# Predictions of a model fitted to DFT

Formula, Symmetry, Theory, Bulk modulus under hydrostatic loading [GPa]
Sc8P4O3, C2/m, ML-r²SCAN, 111
KScH2Sb2O8, C2/c, ML-r²SCAN, 59
Y7ScIn8Sn8Pd8, Pmmn, ML-r²SCAN, 89
La4Si4O13, Pc, ML-r²SCAN, 99
Tl5PbSi3, P21/m, ML-r²SCAN, 28
Ba5VAs5, C2/m, ML-r2SCAN+rVV10, 34
Ba4Ru3O10, I4/mmm, ML-r²SCAN, 146
ErPtGa, Pnma, ML-r²SCAN, 124
Y6P3SeAs2, C2/m, ML-r²SCAN, 87
Ba2PtSb2, C2/m, ML-r²SCAN, 44
Sc2B3C, Pmm2, ML-r²SCAN, 206
C12H9CdN3O4, P-1, ML-r2SCAN+rVV10, 16
TlF3, Immm, ML-r²SCAN, 58
YAu2ZnGa2, P-3m1, ML-r²SCAN, 97
ScTiGa4Fe4, C222_1, ML-r²SCAN, 113
V5Ge, Cmmm, ML-r²SCAN, 176
V3Hf3S8, Pmm2, ML-r²SCAN, 80
ScTiCoIn, P4mm, ML-r²SCAN, 97
CsY2AsTe2, P-3m1, ML-r2SCAN+rVV10, 45
Tm2Ta2In3, C2/m, ML-r²SCAN, 92
Ir3Al, Pnma, ML-r²SCAN, 293
SrCoPdGe2, I-4m2, ML-r²SCAN, 75
Sr2Ge4Mo9Pt5W3, I-4m2, ML-r²SCAN, 171
Na6Sn2TeSe9, Im-3, ML-r2SCAN+rVV10, 28
Mn3Pd4Ga, F-43m, ML-r²SCAN, 144
La3HfN4, Pmn2_1, ML-r²SCAN, 100
Mn5Cr4O12, P-1, ML-r2SCAN+U, 172
Zr2CN, P4/mmm, ML-r²SCAN, 250
Zr8NbPd2Ru2W, P4/mcc, ML-r²SCAN, 147
Sr2Pt3SbGa4, P-4m2, ML-r²SCAN, 92
VCoIrO6, P312, ML-r2SCAN+U, 203
Ta2Pd9Pt, P4/mmm, ML-r²SCAN, 213